# Values estimated by a neural network for materials that may not exist

Compound; Symmetry; Case; Functional; Result
Gd2Ti4O11; Pmn2_1; -; ML-HSE06; sub-bandgap reflectance 0.145
ScRh4Si6; I-42m; -; ML-r2SCAN; bandwidth of hyperbolic dispersion 0.000 eV
TlSmP2Se6; P2_1; -; ML-r2SCAN+rVV10; specific heat at constant volume at 298 K 0.259 J/g·K
ZnGa2SeS3; P1; for T = 300 K; ML-r2SCAN; mode-heat-capacity-weighted average anharmonic linewidth as a percentage of frequency 0.90
Na2S3O10; C2/c; -; ML-r2SCAN + spin-orbit coupling; VB spin splitting 0.00 meV
VP7Pd2O6; R3m; -; ML-r2SCAN; wavenumber of the most intense infrared band 825 cm-1
SrIr4Bi12; Im-3; -; ML-r2SCAN+rVV10; reflectance at 633 nm 60.1 %
CaLaCuSe2O; Cmcm; -; ML-GW (G0W0@r2SCAN); predicted minimum direct band gap with spin-orbit coupling 2.52 eV